Estimated by a model fitted to DFT

ML-estimated DFT-HSE06 run on monoclinic HfO2, vanadium interstitial neighboring N on the O site (remark: shallow levels aren't counted) finished: (0/+1) donor level above the valence band = 3.56 eV